LaAuSi (P63/mmc) by ML-r2SCAN meta-GGA → energy of formation -0.94 eV/atom
SbTa/HfSiO4 interface, with 2 O/nm² at the interface by ML-r2SCAN meta-GGA (remark: a learned potential made the glass; this method failed a lab check) → effective work function 4.97 eV